Surrogate-model predictions

LaAlO3 in #167, migration of the S interstitial, rhombohedral, q=-2
functional: ML-DFT-r2SCAN
migration barrier: 1.33 eV

HfO2 in #14, V_O-mediated C_O diffusion, monoclinic, q=-2
functional: estimated DFT-r2SCAN
migration barrier: 3.25 eV

Ge in #227, migration of the Hf interstitial, diamond-cubic, q=+2
functional: ML-DFT-r2SCAN
migration barrier: 1.53 eV

Al2O3 in C2/m, Fe migration by the vacancy mechanism, θ-phase, on Al's site, paired with a vacancy of Al, charge -2
functional: ML-estimated DFT-r2SCAN
migration barrier: 2.73 eV

GaN in #186, V_N-mediated I_N diffusion, wurtzite, q=+3
functional: ML-estimated DFT-r2SCAN
migration barrier: 4.07 eV

ZrO2 in #14, migration of the Sb interstitial, monoclinic, q=+1
functional: ML-DFT-r2SCAN
migration barrier: 2.21 eV

WSe2 in #194, migration of the F interstitial, bulk 2H, q=+1
functional: ML-DFT-r2SCAN
migration barrier: 1.46 eV

BAs in F-43m, Cr migration by the interstitial mechanism, zinc-blende, charge +2
functional: ML-estimated DFT-r2SCAN
migration barrier: 2 eV

YOF in #166, migration of the W interstitial, rhombohedral, q=+2
functional: ML-DFT-r2SCAN
migration barrier: 1.91 eV

Si in Fd-3m, Sc migration by the vacancy mechanism, diamond-cubic, on Si's site, paired with a vacancy of Si, charge +1
functional: ML-estimated DFT-HSE06
migration barrier: 1.98 eV

CaF2 in #225, migration of the Pd interstitial, fluorite-type, q=+2
functional: surrogate DFT-r2SCAN
migration barrier: 2.08 eV

TiO2 in #136, migration of the As interstitial, rutile, q=+1
functional: ML-DFT-r2SCAN
migration barrier: 0.92 eV

In2O3 in #206, migration of the Ge interstitial, bixbyite, q=+4
functional: ML-DFT-HSE06
migration barrier: 1.47 eV

Si3N4 in #176, migration of the Y interstitial, β-phase, q=+3
functional: estimated DFT-HSE06
migration barrier: 0.33 eV

TaN in #187, vacancy-mediated vanadium diffusion on the N sublattice, WC-type
functional: surrogate DFT-r2SCAN
migration barrier: 4.72 eV

SiC in #186, V_Si-mediated Ni_Si diffusion, 4H, q=+2
functional: ML-DFT-r2SCAN
migration barrier: 5.02 eV

TaC in #225, V_Ta-mediated Zr_Ta diffusion, rock-salt
functional: surrogate DFT-r2SCAN
migration barrier: 5.07 eV

Co in #194, V_Co-mediated As_Co diffusion, hcp
functional: estimated DFT-r2SCAN
migration barrier: 0.78 eV

GeO2 in #136, V_Ge-mediated Be_Ge diffusion, rutile, q=-6
functional: ML-estimated DFT-r2SCAN
migration barrier: 2.2 eV

ordered Hf0.5Zr0.5O2 in #7, migration of the Cr interstitial, ordered ferroelectric, q=0
functional: ML-DFT-r2SCAN
migration barrier: 1.94 eV

Au in Fm-3m, Ge migration by the vacancy mechanism, fcc, on Au's site, paired with a vacancy of Au
functional: ML-estimated DFT-r2SCAN
migration barrier: 0.54 eV

BeO in #186, migration of the Sb interstitial, wurtzite, q=-1
functional: ML-predicted DFT-r2SCAN
migration barrier: 1.33 eV

ZnSe in #216, V_Zn-mediated Ge_Zn diffusion, zinc-blende, q=0
functional: ML-DFT-HSE06
migration barrier: 1.81 eV

ZnO in #186, migration of the Cr interstitial, wurtzite, q=+1
functional: estimated DFT-r2SCAN
migration barrier: 0.82 eV